Estimated by a model fitted to DFT

formula & symmetry & system & method & remark & result \\
\hline
ceria (CeO$_2$) & - & substitutional chlorine on the oxygen site complexed with substitutional chlorine on the oxygen site & ML-estimated HSE & shallow levels aren't counted & E(4+/2+) - E$_{VBM}$ 0.6 eV \\
cubic Sc2O3 & Ia-3 & Zr on Sc's site next to interstitial Li & ML-estimated HSE & shallow levels aren't counted & E(2+/0) - E$_{VBM}$ 4.79 eV \\
monoclinic HfO$_2$ & - & substitutional carbon on the oxygen site complexed with substitutional beryllium on the hafnium site & ML-predicted HSE & shallow levels aren't counted & E(4+/2+) - E$_{VBM}$ 2.25 eV \\
low quartz (SiO$_2$) & - & sodium interstitial defect complexed with a silicon vacancy & ML-HSE & shallow levels aren't counted & E(+/0) - E$_{VBM}$ 2.14 eV \\